Crystal & Space group & Case & Method & Remark & Result \\
\hline
Hg7Sn & P-6m2 & (10-12) surface & ML-r2SCAN+rVV10 & - & surface energy 0.4 J/m2 \\
YPtPd & #62 & (100) slab & ML-r²SCAN & - & work function 3.1 eV \\
NaLiO & #194 & Na_Li–Li_Na double antisite, charge: 0 & ML-r²SCAN & - & energy to exchange two nearby atoms 0.9 eV \\
ZnIn7Ge2Au2 & P4/mmm & - & ML-r²SCAN & - & plasma frequency 6.0 eV \\
Co3PdO6 & P2/m & (30-2) surface, from the bulk band edges & ML-r²SCAN & - & ionization energy 6.2 eV \\
Mg₁₁HgP₄N₄ & #148 & - & ML-r2SCAN, without spin-orbit coupling, over all directions & - & mean electron effective mass 0.26 m_e \\
Pa-3 PdSb2(100) on Cmcm HfGe2(010) & - & - & ML-r2SCAN+rVV10 & this method failed a lab check & work of separation 1.9 J/m² \\
Li₃Sr₂NbN₄ & #15 & neutral N monovacancy (V_N), N-rich limit & ML-r2SCANh & - & formation energy 4.0 eV \\